Surrogate-model predictions

iron platinum (101) (P4/mmm) deposited on Ti2AlC(0001) (P63/mmc) / surrogate r²SCAN+rVV10 / separation work 4.8 J/m2